At the ML-r2SCAN+rVV10 level, the (0001) surface of Ga6ThTe8 in P63/mmc shows an ionization potential (IP) of 5.1 eV.

At the ML-r2SCAN+rVV10 level, the KBN2H6 (001) surface in P2_1 shows an ionization potential (IP) of 5.4 eV.

According to ML-r2SCAN+U, the (010) surface of Ti2O3F2 in Cmmm has an ionization potential (IP) of 8.5 eV.

At the ML-r2SCAN+rVV10 level, the Sb2TeS2 (100) surface in C2/m shows an ionization potential (IP) of 5.3 eV.

At the ML-r²SCAN level, the AgLi3Se2 (201) surface in C2/m shows an ionization potential (IP) of 4.5 eV.

At the ML-r2SCAN+rVV10 level, the Ba5In2Se4S4 (310) surface in I4_1md shows an ionization potential (IP) of 4.6 eV.

According to ML-r²SCAN, the (101) surface of MgI2 in P42/mnm has an ionization potential (IP) of 6.5 eV.

At the ML-r2SCAN+rVV10 level, the (0001) surface of Au2P2S6 in R-3m shows an ionization potential (IP) of 6.1 eV.

According to ML-r²SCAN, the barysilite-type Pb3Si2O7 (01-12) surface has an ionization potential (IP) of 5.7 eV.

At the ML-r²SCAN level, the (110) surface of MoIn26SnP26 in F-43m shows an ionization potential (IP) of 5.1 eV.

At the ML-r²SCAN level, the BeGaSiN3 (101) surface in C222 shows an ionization potential (IP) of 6.1 eV.

At the ML-r²SCAN level, the SiBCN (0001) surface in P3m1 shows an ionization potential (IP) of 5.6 eV.

According to ML-r²SCAN, the AgTbSe2 (0001) surface in R-3m (remark: 4f levels left out) has an ionization potential (IP) of 4.9 eV.

At the ML-r²SCAN level, the Na2LiTaNb2O6 (10-13) surface in P3m1 shows an ionization potential (IP) of 2.6 eV.

According to ML-r2SCAN+rVV10, the BaMg4Sb2Se2O13 (21-30) surface in P3m1 has an ionization potential (IP) of 5.5 eV.

According to ML-r2SCAN+rVV10, the Be4In4GaB3O16 (01-12) surface in R-3 has an ionization potential (IP) of 6.8 eV.

According to ML-r2SCAN+rVV10, the (111) surface of Rb2C2O4 in Pbam has an ionization potential (IP) of 4.9 eV.

At the ML-r²SCAN level, the BaSr2Ge2O7 (001) surface in P4_2/mnm shows an ionization potential (IP) of 4.0 eV.

At the ML-r²SCAN level, the PbBiO2Br (110) surface in Cmcm shows an ionization potential (IP) of 5.8 eV.

According to ML-r²SCAN, the In2CuAsO4(TeO3)2 (110) surface in P-1 has an ionization potential (IP) of 5.8 eV.

According to ML-r2SCAN+D4, the BePdI4 (010) surface in Ibam has an ionization potential (IP) of 6.1 eV.

According to ML-r2SCAN+rVV10, the (100) surface of Hg3CdTe4 in P-43m has an ionization potential (IP) of 5.3 eV.

According to ML-r²SCAN, the (10-1) surface of YP3O9 in P21/m has an ionization potential (IP) of 7.5 eV.

At the ML-r²SCAN level, the (110) surface of Zn3GaN3 in Pmn21 shows an ionization potential (IP) of 4.7 eV.